Within ML-r2SCAN, TcYIr₂B₂Al₂ (#99) is found to have a resistivity times mean free path along worst axis of 21 ×10⁻¹⁶ Ω m². Within ML-r2SCAN, Mg2Zr2CuAgAu2 (C2/m) is found to have a reflectance (650 nm) of 52 %. Fr2TiCl5 (P4/mmm) was studied in ML-r²SCAN+rVV10 shifted to the HSE06 gap, where its refractive index at 589 nm (across c) equals 1.7. Sc2SiO5 (C2/c) was studied in ML-r2SCAN, where its electron density of states mass equals 5 m_e. MnZrF₆ (#167) was studied in ML-r²SCAN+U, where its largest atomic moment equals 4 μB. Within ML-r2SCAN, LaS3N3 (Cm) is found to have a density of 3.0 g/cm³. Within ML-r2SCAN, ScTiSbO₆(101̄2) (#163) (from the bulk band edges) is found to have an electron affinity of 4.5 eV. Within ML-r2SCAN, Y₂ZnO₄ (#62) is found to have an electron polaron mass of 0.7 m_e.